Machine-learning estimates, not calculations

compound  functional  remark  work of separation [J/m²]
tetragonal FePt(100)/orthorhombic Ca3GeO(121) interface  ML-estimated r2SCAN+rVV10  this method failed a lab check: work of separation  1.9
hcp Tl(0001)/rhombohedral CsGeI3(11-20) interface  ML-estimated r2SCAN+rVV10  this method failed a lab check: work of separation  0.2